Estimates for ideal, clean interfaces

nickel subsulfide (01$\bar{1}$2) [R32]/scandium antimonide (100) [Fm$\bar{3}$m] interface | ML-predicted r2SCAN+rVV10 | work of separation: 1.8 J/m²
tantalum monoboride (010) [Cmcm]/scandium monosilicide (111) [Cmcm] interface | ML-predicted r2SCAN+rVV10 | work of separation: 4 J/m²